Learned estimates of DFT results for real and hypothetical materials (not calculations):

zirconium vanadium oxide ZrVO3 [R-3]
functional: ML-r²SCAN+U
hole mass: 11.7 m_e

CuSiWSe4 [P63]
functional: ML-DFT-r2SCAN
hole mass: 1.57 m_e

CrFeSb6Pb4S15 [P212121]
functional: ML-DFT-r2SCAN
hole mass: 8.5 m_e

magnesium chromium oxide Mg2Cr3O8 [P63mc]
functional: ML-r²SCAN+U
hole mass: 5.5 m_e

barium iron rhodium oxide BaFeRhO6 [P42/mnm]
functional: ML-r²SCAN+U
hole mass: 4.2 m_e

C24H18N6 [P-1]
functional: ML-r²SCAN+rVV10
hole mass: 4.2 m_e

C16H12AgClN2O4Te [P-1]
functional: ML-r²SCAN+rVV10
hole mass: 7.2 m_e

LaMn12Fe16Ni3O48 [P-1]
functional: ML-r²SCAN+U
hole mass: 3.5 m_e

C17H16O4S [I4/mmm]
functional: ML-r²SCAN, averaged at 300 K
mean hole mass: 8.9 mₑ

Hf-Os-Co-Bi compound HfOsCo2Bi2 [C2]
functional: ML-DFT-r2SCAN
hole mass: 1.12 m_e

Sr3(SO3)2Cl2 [C2]
functional: ML-DFT-r2SCAN
hole mass: 5.8 m_e

Rb3KAu6S5 [Pmmm]
functional: ML-DFT-r2SCAN
hole mass: 1.58 m_e